Surrogate-model predictions

With ML-predicted DFT-HSE06, we obtain for the vacancy–Zn complex (Va_{Hf}–Zn_{Hf}) in ordered Hf₀.₅Zr₀.₅O₂ (Pc) (an ordered alloy) an E_bind (isolated defects minus complex) for Zn_{Hf} (q = -2) + Va_{Hf} (q = -2) ⇌ (Zn_{Hf}-Va_{Hf}) (q = -4) of 0.11 eV. With ML-estimated DFT-HSE06, we obtain for the Zr–Re complex (Zr_{Ga}–Re_{Ga}) in monoclinic Ga₂O₃ an E_bind (isolated defects minus complex) for Re_{Ga} (q = +2) + Zr_{Ga} (q = +1) ⇌ (Re_{Ga}-Zr_{Ga}) (q = +3) of -0.63 eV. With ML-predicted DFT-HSE06, we obtain for the Sb–Ag complex (Sb_{Ge}–Ag_{Ge}) in diamond-cubic Ge an E_bind (isolated defects minus complex) for Ag_{Ge} (q = -2) + Sb_{Ge} (q = +1) ⇌ (Ag_{Ge}-Sb_{Ge}) (q = -1) of 0.81 eV. With surrogate DFT-HSE06, we obtain for the vacancy–Ag complex (Va_{P}–Ag_{Ga}) in zinc-blende GaP an E_bind (isolated defects minus complex) for Ag_{Ga} (q = -2) + Va_{P} (q = 0) ⇌ (Ag_{Ga}-Va_{P}) (q = -2) of 1.41 eV. Calculations on the Se–C complex (Se_{O}–C_{O}) in ferroelectric orthorhombic HfO₂ with ML-estimated DFT-HSE06 yield an E_bind (isolated defects minus complex) for C_{O} (q = 0) + Se_{O} (q = 0) ⇌ (C_{O}-Se_{O}) (q = 0) of 1.54 eV. Calculations on the Ta–Ga complex (Ta_{Al}–Ga_{Al}) in θ-Al₂O₃ with estimated DFT-HSE06 yield an E_bind (isolated defects minus complex) for Fermi energy at the valence band edge of 0 eV. With ML-DFT-HSE06, we obtain for Sn on Si's site next to interstitial vanadium (V, which isn't a vacancy) in diamond cubic Si (Fd-3m) an E_bind (isolated defects minus complex) for Sn_{Si} (q = 0) + vanadiumᵢ (q = +1) ⇌ (Sn_{Si}-vanadiumᵢ) (q = +1) of 0.17 eV. With surrogate DFT-HSE06, we obtain for the Sn–Sb complex (Sn_{C}–Sb_{C}) in 4H-SiC an E_bind (isolated defects minus complex) for Sb_{C} (q = +1) + Sn_{C} (q = +2) ⇌ (Sb_{C}-Sn_{C}) (q = +3) of -0.55 eV. With estimated DFT-HSE06, we obtain for the Ca–C complex (Ca_{Ga}–C_{N}) in wurtzite GaN an E_bind (isolated defects minus complex) for C_{N} (q = 0) + Ca_{Ga} (q = 0) ⇌ (C_{N}-Ca_{Ga}) (q = 0) of 0.76 eV. Calculations on P on Si's site next to interstitial Ni in zinc-blende SiGe (F-43m) (an ordered alloy) with ML-estimated DFT-HSE06 yield an E_bind (isolated defects minus complex) for P_{Si} (q = +1) + Niᵢ (q = 0) ⇌ (P_{Si}-Niᵢ) (q = +1) of 0.02 eV. With estimated DFT-HSE06, we obtain for the Re–C complex (Re_{Si}–C_{Si}) in alpha-quartz SiO₂ an E_bind (isolated defects minus complex) for C_{Si} (q = 0) + Re_{Si} (q = +3) ⇌ (C_{Si}-Re_{Si}) (q = +3) of 0.51 eV. With ML-DFT-HSE06, we obtain for Te on As's site next to interstitial C in zinc-blende GaAs (F-43m) an E_bind (isolated defects minus complex) for Te_{As} (q = +1) + Cᵢ (q = -1) ⇌ (Te_{As}-Cᵢ) (q = 0) of 0.58 eV. With surrogate DFT-HSE06, we obtain for the Fe–Cl complex (Fe_{Zr}–Cl_{O}) in baddeleyite (ZrO₂) an E_bind (isolated defects minus complex) for Cl_{O} (q = +1) + Fe_{Zr} (q = 0) ⇌ (Cl_{O}-Fe_{Zr}) (q = +1) of 0.85 eV. Calculations on the Co–vacancy complex (Coᵢ–Va_{O}) in quartz-type GeO₂ with ML-DFT-HSE06 yield an E_bind (isolated defects minus complex) for Fermi energy at mid-gap of 0.43 eV. Calculations on the O–Cl complex (O_{N}–Cl_{N}) in wurtzite AlN (P6₃mc) with surrogate DFT-HSE06 yield an E_bind (isolated defects minus complex) for neutral defects of 1.09 eV.